Estimates for ideal, clean interfaces

Crystal, Theory, Remark, Work of separation [J/m²]
rhombohedral RbHoS2(10-14) covered by rhombohedral Bi(0001), ML-predicted r²SCAN+rVV10, this method failed a lab check: work of separation, 0.33
Pm-3m TmTl(111) on Pm-3m TbMg(100), ML-predicted r²SCAN+rVV10, -, 2.38
hexagonal NiAs(10-11) covered by pyrite-type PdAs2(110), ML-predicted r²SCAN+rVV10, -, 1.84
Pnma Cd2GeAs4(001) on I-42m Cu2ZnGeS4(001), ML-predicted r²SCAN+rVV10, -, 0.58
hexagonal ZnS(10-10) covered by GaSe(0001) (P63/mmc), ML-predicted r²SCAN+rVV10, -, 0.26
orthorhombic SrCaSi(100) covered by α-Ga(100), ML-predicted r²SCAN+rVV10, this method failed a lab check: work of separation, 1.42
bcc Na(100) covered by cubic TiIr3(100), ML-predicted r²SCAN+rVV10, -, 1.8
tetragonal Sr2TiO4(001) covered by orthorhombic SrCaSn(100), ML-predicted r²SCAN+rVV10, -, 0.68
tetragonal AgIn5Se8(001) covered by L10 MnPt(001), ML-predicted r²SCAN+rVV10, this method failed a lab check: work of separation, 1.81
Im-3 CoSb3(110) on R-3m RbYS2(10-14), ML-predicted r²SCAN+rVV10, -, 0.68
tetragonal TaO2(100) covered by orthorhombic Cu2GeTe3(121), ML-predicted r²SCAN+rVV10, -, 0.92
interface between Tl(0001) and Ti-terminated 312 MAX-type Ti3SiC2(0001), ML-predicted r²SCAN+rVV10, "this method has passed no lab check, and failed one on pairs that react", 2.36